ordered Al0.25Ga1.75SiGeO7 [P1, No. 1] by ML-r2SCAN => predicted band gap 3.9 eV
Si10H8N2OS2 [P-1, No. 2] by ML-r2SCAN+rVV10 => predicted band gap 2.2 eV
Be2BaAs2 [I4/mmm, No. 139] by ML-r2SCAN => predicted band gap 0.5 eV
Cu4Ni2La3 [Pmn2_1, No. 31] by ML-r2SCAN => predicted band gap 0.0 eV